Estimates from a network trained on simulations for possibly hypothetical materials (not calculations)

## ordered Mg0.5Zn0.5Te (Cm, monoclinic)
ML-r2SCAN and r2SCAN+rVV10 results
highest LO frequency of the IR-active modes: 292 cm^-1

## titanium(IV) selenide (Fdd2, orthorhombic), aluminum replacing titanium
ML-HSE06 hybrid DFT results
remark: further charges may be stable
transition level ε(0/-1) measured down from the CBM: 0.7 eV

## KPmW2O8 (C2/c, monoclinic)
ML-r2SCAN meta-GGA results
density: 6.9 g/cm^3

## VPd2Ga2 (C2/m, monoclinic)
ML-r2SCAN meta-GGA results
maximum spin moment within an atomic sphere: 1.9 μB